Zn₃Ga₁₀Ge₃P₁₆ (space group P4̄3n, cubic) was studied in ML-GW (G₀W₀@r²SCAN), where its estimated band gap equals 2.21 eV.
AgBS₂ (space group Pna2₁, orthorhombic) was studied in ML-DFT-HSE06, where its estimated band gap equals 3.36 eV.
O₃H₁₀Br₃NSn (space group P2₁, monoclinic) was studied in ML-DFT-HSE06, where its estimated band gap equals 3.64 eV.
LiZn₂YO₄ (space group I4̄, tetragonal) was studied in ML-DD-r²SCANH with spin-orbit coupling, where its estimated band gap equals 5.18 eV.